{"compound": "GaN(0001)–NbRh interface", "method": "ML-r2SCAN with HSE06 band edges", "remark": "this method failed a lab check", "φBn [eV]": 0.85}
{"compound": "SiGe(110)–Ni₂In interface", "method": "ML-r2SCAN with HSE06 band edges", "remark": "this method failed a lab check", "φBn [eV]": 0.70}
{"compound": "Si(111)–HfRu interface", "method": "ML-r2SCAN with HSE06 band edges", "remark": "this method failed a lab check", "φBn [eV]": 0.41}
{"compound": "InGaAs₂(001)–Hf₂Ga₃ interface", "method": "ML-r2SCAN with HSE06 band edges", "remark": "this method failed a lab check", "φBn [eV]": -0.09}